compound, functional, remark, result
"crystalline OsPbC2/a-HfO2 gate stack, with 4.5 O/nm² at the interface", ML-r2SCAN, a learned potential made the glass; this method failed a lab check, effective work function (EWF) 4.49 eV
GaAs/GaP on Ge(110), ML-HSE06 + SOC, this method failed a lab check, CBO (GaP relative to GaAs) 0.12 eV